Throughout this document, values are a machine-learned model's estimates of what the named functional would produce, not calculations or measurements. Some random noise has been added.

Applied to the zirconium–nitrogen complex (Zr<sub>i</sub>–N<sub>i</sub>) in 4H-SiC, surrogate HSE06 gives the complex binding energy for neutral pair from neutral constituents (energy released on pairing) as 3.6 eV.
Turning to the Mn_i defect at the Fe₃Si/Si(111) interface (remark: an idealized interface), the surrogate r2SCAN interfacial segregation energy (energy at the preferred interface site, taking the semiconductor interior as zero) amounts to about -2.1 eV.
Q: What is the surrogate r2SCAN interface segregation energy (referenced to the dopant inside the semiconductor, negative if the best interface site attracts it) for a substitutional germanium atom at the interface of Si(001) with an overlayer of Cr₃Si (remark: an idealized interface)? A: about -0.3 eV.
Result for the Pt-vacancy pair (Ptᵢ–v_C) in 4H-SiC, surrogate HSE06 level, pair binding energy (positive = bound) for neutral pair from neutral constituents: 7.57 eV.
Next is a single chlorine interstitial bound to a cluster of two Be substituted next to a vacancy in diamond-cubic germanium (Fd-3m, cubic), where surrogate HSE06 puts the attachment energy (one extra neutral interstitial joining a neutral cluster, positive if bound) at 4.28 eV.
In surrogate HSE06, the Eb (neutral pair from neutral constituents, positive if bound) associated with a vacancy of Ti next to Sn on Ti's site in tetragonal SrTiO3 (I4/mcm) is -0.23 eV.
For the 1NN complex of the sodium-on-Mo substitution with phosphorus occupying one Se site in monolayer MoSe₂, the neutral binding energy (referenced to the two isolated neutral defects, positive if pairing is favoured) at the surrogate HSE06 level of theory is 0.5 eV.
The surrogate r2SCAN data give the dopant segregation energy (positive if the dopant prefers the semiconductor interior to every interface site) for substitutional selenium on the Si site at the boundary between Si(110) and a film of Yb (remark: an idealized interface) as -2.4 eV.
According to surrogate HSE06, the binding energy (positive if they attract) (between neutral defects) for Si on As's site next to interstitial Li in zinc-blende GaAs (F-43m) equals about 1.5 eV.
The table lists the surrogate r2SCAN interfacial work of separation for the Mg(0001)/TiC(001) (rock salt type) interface with 8.8 atoms/nm² of fluorine (remark: not checked against measurements) as 1.5 J/m².
The segregation energy (final minus initial energy as the dopant leaves the semiconductor interior for the best interface site) that surrogate r2SCAN assigns to substitutional zinc on the Si site at the Yb₃Ge₅ (AlB2 type with ordered vacancies)/Si(111) interface (remark: an idealized interface) is -1.3 eV.
The surrogate r2SCAN number for the minimum segregation energy (interface minus semiconductor interior, at the most favourable site) of one chlorine atom in an interstitial position in the interfacial region of GdSi (FeB type)/Ge(110) (remark: an idealized interface) is -5.3 eV.
With the surrogate HSE06 functional, the defect-pair binding energy (all species neutral, positive for attraction) for a complex of the Bi_Se substitutional defect and carbon on the Se sublattice at nearest-neighbour separation in monolayer MoSe₂ works out to 1.0 eV.
The surrogate r2SCAN value of the best-site segregation energy for an extra hydrogen atom between lattice sites where HfGe meets Si(110) (remark: an idealized interface) is -1.3 eV.
